Surrogate-model predictions

Task: estimate the ML-r2SCAN+rVV10 result for the (211) surface of In2GeAs (I-42d).
Answer: surface energy σ 0.66 J/m2

Task: estimate the ML-r2SCAN result for the LuSi/AlAs (001) contact.
Answer: interfacial energy γ 0.08 J/m2